compound	symmetry	theory	remark	result
Hg3Bi2P4	P4/mmm	ML-r²SCAN+rVV10	-	plasma frequency 4.32 eV
Y12Ge5S28	P1	ML-r2SCAN	-	electronic permittivity by r2SCAN 6.86
hexagonal Ta2GaC(0001)/orthorhombic InS(100), coincidence cell 2	-	ML-r²SCAN+rVV10	this method failed a lab check	work of separation 2.90 J/m²
LaUTe2	R-3m	ML-r2SCAN	-	energy of formation -1.44 eV/atom